Machine-learning estimates, not calculations

formula; space group; system; method; remark; result
crystalline InGaZnO4, with Ga and Zn ordered in rows; -; aluminum in place of one gallium atom next to lithium at a gallium site; ML-estimated HSE06; -; energy gain upon Al_Ga(0) + Li_Ga(0) → Al_Ga–Li_Ga(0) 0.08 eV
monoclinic HfO2; -; Hf vacancy immediately neighbouring the N interstitial; ML-predicted HSE06; shallow levels aren't counted; +3/+1 level relative to the VBM 0.93 eV
bixbyite In2O3; -; first-neighbour pair formed by one Te atom in place of a host O atom and Zr substituting for In; ML-predicted HSE06; shallow levels aren't counted; transition level below conduction band (+7/+5) 2.19 eV
SiC; P63mc; Mn migration by the interstitial mechanism, 4H, charge +3; estimated HSE06; -; long-range migration barrier 2.88 eV